Machine-learning estimates, not calculations

film of cubic MgAu (100) on cubic MgSe2 (100) by ML-estimated r2SCAN+rVV10 (remark: this method failed a lab check: work of separation) -> work of separation (WoS) 2.43 J m-2
P-6m2 LiPd(0001) on P4/mbm Hf3Ge2(100) by ML-estimated r2SCAN+rVV10 -> work of separation (WoS) 3.68 J m-2
film of hexagonal TiB2 (0001) on pyrite-type CuS2 (110) by ML-estimated r2SCAN+rVV10 -> work of separation (WoS) 5.19 J m-2
Pmmn RuB2(001) on Pm-3m LuPd(100) by ML-estimated r2SCAN+rVV10 -> work of separation (WoS) 3.82 J m-2